Neural-network predictions for real and hypothetical materials (not simulated directly)

Within ML-r2SCAN+U shifted to the HSE06 gap, orthorhombic Lu₂NiO₄ in Cccm is found to have a n_∞ of 2.02.

orthorhombic Ra₂MgH₆ in Cmce was studied in ML-DFT (r2SCAN), where its estimated minimum direct band gap equals 3.30 eV.